# Estimates from a network trained on simulations (not simulated directly)

[ML-DFT (r2SCAN)] Na2RuSbO6 (Pma2): m_h = 4.8 m₀
[ML-DFT (r2SCAN)] NaTlSnF6 (P312): m_h = 1.62 m₀
[ML-r²SCAN+U] Mg2W3O8 (magnesium tungsten oxide) (#160): m_h = 6.0 m₀
[ML-r²SCAN+rVV10] Li2HfI6 (R-3): m_h = 1.08 m₀
[ML-r²SCAN+rVV10] AlB3S10 (#9): m_h = 3.5 m₀
[ML-r²SCAN+rVV10] NaAg3Br4 (sodium silver bromide) (#121): m_h = 1.42 m₀
[ML-r²SCAN+U] SrUNbMo3O14 (P-31c): m_h = 12.4 m₀
[ML-r²SCAN+rVV10] ordered Cs0.25K0.5Li0.25Cl (#63): m_h = 5.2 m₀
[ML-r²SCAN+rVV10] EuSnI4 (europium tin iodide) (#10): m_h = 25.2 m₀
[ML-r²SCAN+rVV10] C20H20Br4I2Ge4 (#2): m_h = 3.9 m₀
[ML-DFT (r2SCAN)] CsScSn2F8 (P-1): m_h = 2.54 m₀
[ML-r²SCAN+rVV10] As28H8F10S4 (#2): m_h = 1.82 m₀
[ML-r²SCAN+U] Sr3CaV12O32 (C2/m): m_h = 12.0 m₀
[ML-DFT (r2SCAN)] BaHfW2O6 (Amm2): m_h = 1.58 m₀
[ML-DFT (r2SCAN)] Na3OF2 (#12): m_h = 12.2 m₀
[ML-DFT (r2SCAN)] NaTaWN4 (sodium tantalum tungsten nitride) (#156): m_h = 1.01 m₀
[ML-r²SCAN+U] La2AlVO6 (lanthanum aluminum vanadium oxide) (#14): m_h = 10.0 m₀
[ML-r²SCAN+rVV10] K2ThCl8 (C2/m): m_h = 4.7 m₀
[ML-DFT (r2SCAN)] Li3SiO3(OH)·H2O (#14): m_h = 12.0 m₀
[ML-HSE06 with spin-orbit coupling where it matters, averaged at 300 K, over all directions] SrBeSi2S6 (I4/mcm), carriers: holes: ⟨m_h*⟩ (HSE06) = 1.40 m₀
[ML-DFT (r2SCAN)] BiAlB2O6 (#5): m_h = 2.82 m₀
[ML-DFT (r2SCAN)] KCaCoH6 (F-43m): m_h = 48 m₀
[ML-r²SCAN+rVV10] CdScCl5·7H2O (#2): m_h = 8.9 m₀
[ML-r²SCAN+rVV10] Hf6H18I4N2Pb (#14): m_h = 0.87 m₀
[ML-r²SCAN+rVV10] PtK2Br3I (#38): m_h = 3.12 m₀
[ML-r²SCAN+rVV10] ordered Al3TeIr2I1.5Br1.5 (#6): m_h = 0.73 m₀
[ML-DFT (r2SCAN)] LuK3Sb2O6 (#164): m_h = 1.20 m₀
[ML-r²SCAN+U] CrMnTeO6 (#25): m_h = 3.5 m₀
[ML-DFT (r2SCAN)] Tl2S3 (I41/amd): m_h = 0.91 m₀
[ML-DFT (r2SCAN)] NaBa2TcH6 (sodium barium technetium hydride) (#225): m_h = 6.7 m₀
[ML-r²SCAN+rVV10] ordered Cs0.5Rb0.5CaYTe3 (#11): m_h = 0.60 m₀
[ML-DFT (r2SCAN)] CsSmHgTe3 (cesium samarium mercury telluride) (#63): m_h = 0.45 m₀